Surrogate-model predictions

ML-HSE06 run on wurtzite AlN, substitutional Ga on the Al sublattice next to an extra, interstitial Na atom finished: binding energy (positive if they attract) (Ga_Al(0) + Na_i(-1) → Ga_Al–Na_i(-1)) = 0.66 eV
estimated HSE06 run on crystalline InGaZnO4, with Ga and Zn ordered in rows, Fe_Zn-W_Ga complex (remark: shallow levels aren't counted) finished: E_C − ε(+4/+3) = 1.75 eV
ML-r2SCAN run on ZnS, Si_Zn with a neighbouring V_Zn carrying total charge 0, zinc-blende finished: migration barrier = 2.11 eV
ML-HSE06 run on β-Ga2O3 in C2/m, Fe on Ga's site next to Re on Ga's site (remark: shallow levels aren't counted) finished: E(+1/0) − E_VBM = 3.38 eV
ML-estimated HSE06 run on 3C-SiC in F-43m, Zn on Si's site next to a vacancy of Si (remark: shallow levels aren't counted) finished: ε(-1/-2) − E_V = 1.41 eV
ML-predicted HSE06 run on silicon, complex of titanium substituting for silicon and an extra, interstitial fluorine atom (remark: shallow levels aren't counted) finished: transition level for +1/-1 relative to the VBM = 0.82 eV
estimated HSE06 run on rock-salt MgO, Br_O-Fe_i pair (remark: shallow levels aren't counted) finished: ε(+2/+1) − E_V = 4.23 eV
ML-HSE06 run on bixbyite In2O3 in Ia-3, Ni on In's site next to Sn on In's site (remark: shallow levels aren't counted) finished: ε(+1/0) measured down from the conduction band edge = 1.7 eV
ML-estimated HSE06 run on rutile GeO2 in P42/mnm, Sr on Ge's site next to interstitial Cl (remark: shallow levels aren't counted) finished: transition level above valence band (-1/-3) = 3.71 eV
surrogate HSE06 run on monoclinic HfO2, complex of Na at a Hf site and an O atom at an interstitial site finished: energy lowering upon pairing, Na_Hf(-1) + O_i(+2) → Na_Hf–O_i(+1) = 1.95 eV
ML-predicted HSE06 run on HfSiO4 in I41/amd, I_O–V_O pair in the +3 charge state, zircon-type finished: migration energy = 3.26 eV
ML-estimated HSE06 run on wurtzite GaN in P63mc, nearest-neighbor pair of an extra, interstitial Be atom and Sn on the Ga site finished: binding energy (positive if they attract) (between neutral defects) = 0.06 eV